Neural-network predictions for real and hypothetical materials (not calculations).

ML-r²SCAN run on intermetallic Hf2PdNa in P2_1/m finished: estimated band gap = 0.00 eV
ML-r²SCAN run on intermetallic La15Y4Ni5Au24 in Cmmm finished: estimated band gap = 0.00 eV